ML-HSE06 with spin–orbit coupling gives the InAs–AlSb0.6875P0.3125 heterointerface, strained to GaAs (110) (remark: this method failed a lab check) a conduction-band edge of AlP0.3125Sb0.6875 above that of InAs of 0.44 eV. ML-HSE06 predicts that monoclinic AgAlP2S6 (P21, monoclinic) has a predicted energy gap of 3.22 eV. ML-r2SCAN predicts that a tetragonal Rh4In2Au3(1 1 0) slab (I4/mmm, tetragonal) has a WF of 4.84 eV. ML-r2SCAN gives AlMn2Pt3 (P4/mmm) a predicted energy gap of 0.00 eV.